Estimates for ideal, clean interfaces

According to ML-estimated r²SCAN+rVV10, CsCl-type YAg (110) on a hexagonal Ti (101̄0) substrate has a work of separation of 2.88 J/m².